These calculated values have been blurred a little, so none is exact

SiC (P63mc), vacancy-mediated As_Si (V_Si partner) carrying total charge -2, 4H, unpaired electrons: 1
functional: approximate r2SCAN
migration barrier (within the (0 0 1) plane): 3.2 eV